Estimated by a model fitted to DFT

Calculations on the NdHg(100)/Ca₄Sb₂O(001) interface with surrogate r2SCAN+rVV10 (remark: this method failed a lab check: work of separation) yield an interface separation energy of 1.12 J/m2.
With surrogate r2SCAN+rVV10, we obtain for fluorite-type CdF₂(110) with a CuPd(110) overlayer (remark: this method failed a lab check: a work of adhesion's change between two substrates) a work of interfacial separation per unit area of 1.2 J/m2.
With surrogate r2SCAN+rVV10, we obtain for the Mo₅Si₃(100)/Mo₂N(001) interface an interface separation energy of 3.85 J/m2.
With surrogate r2SCAN+rVV10, we obtain for Fd-3m LaRh2(100) on P31c Si3N4(10-10) (remark: this method failed a lab check: work of separation) an interface separation energy of 3.17 J/m2.
Calculations on the ε-GaSe(0001)/NdPO₄(010) interface with surrogate r2SCAN+rVV10 yield an interface separation energy of 0.23 J/m2.
With surrogate r2SCAN+rVV10, we obtain for Ibam Ti6Ge5(010) on Cmc21 Rb2Se3(010) (remark: this method failed a lab check: work of separation) an interface separation energy of 1.37 J/m2.
With surrogate r2SCAN+rVV10, we obtain for the α-W(111)/Ac(111) interface an interface separation energy of 3.17 J/m2.
With surrogate r2SCAN+rVV10, we obtain for Ca(111) on CaMoO4(001) (scheelite structure) (remark: this method failed a lab check: a work of adhesion's change between two substrates) a work of interfacial separation per unit area of 1.25 J/m2.
With surrogate r2SCAN+rVV10, we obtain for Fm-3m Co2MnSi(211) on R-3 CaMgC2O6(10-14) (remark: this method failed a lab check: work of separation) an interface separation energy of 0.79 J/m2.
With surrogate r2SCAN+rVV10, we obtain for the HfGe₂(010)/Nb₂Se(100) interface an interface separation energy of 2.12 J/m2.
Calculations on the HfB₂(112̄0)/NbPd₃(001) interface with surrogate r2SCAN+rVV10 yield an interface separation energy of 4.72 J/m2.
With surrogate r2SCAN+rVV10, we obtain for the InTe(111)/SrPd₂(111) interface an interface separation energy of 1.75 J/m2.
With surrogate r2SCAN+rVV10, we obtain for the K₂UO₄(001)/CuSbS₂(001) interface an interface separation energy of 0.34 J/m2.
Calculations on the WTe₂(001)/InSe(0001) (P6₃/mmc) interface with surrogate r2SCAN+rVV10 (remark: this method failed a lab check: work of separation) yield an interface separation energy of 0.26 J/m2.
Calculations on Fm-3m BaS(100) on Immm RbO(001) with surrogate r2SCAN+rVV10 yield an interface separation energy of 0.19 J/m2.
Calculations on Pnnm NiSb2(101) on P63/mmc Zn(0001) with surrogate r2SCAN+rVV10 yield an interface separation energy of 1.06 J/m2.
Calculations on the ZnIn₂Te₄(100)/LiF(100) interface with surrogate r2SCAN+rVV10 yield an interface separation energy of 0.13 J/m2.
Calculations on P63/mmc Tl(0001) on R-3m KErS2(10-14) with surrogate r2SCAN+rVV10 (remark: this method failed a lab check: work of separation) yield an interface separation energy of 0.53 J/m2.
Calculations on the V₃Si(111)/TaS₂(0001) interface with surrogate r2SCAN+rVV10 yield an interface separation energy of 2.92 J/m2.
With surrogate r2SCAN+rVV10, we obtain for the cubic HfO₂(110)/Sr₃GeO(100) interface an interface separation energy of 1.22 J/m2.
Calculations on I4/m Hf5Te4(110) on C2/m TiO(001) with surrogate r2SCAN+rVV10 yield an interface separation energy of 1.59 J/m2.
With surrogate r2SCAN+rVV10, we obtain for P63/mmc CuS(0001) on Pm-3m ErMg(110) an interface separation energy of 3.43 J/m2.
With surrogate r2SCAN+rVV10, we obtain for I222 Ag2BaSnS4(010) on Fm-3m Na2S(111) an interface separation energy of 0.25 J/m2.
With surrogate r2SCAN+rVV10, we obtain for the ZrSi₂(010)/Zr₃Si(100) interface an interface separation energy of 3.52 J/m2.